Estimates for ideal, clean interfaces

We ran estimated r²SCAN+rVV10 on Pnnm Pd2B(110) on Fm-3m GeTe(111) (remark: this method failed a lab check: work of separation) and found that its work of separation (WoS) is 1.5 J/m².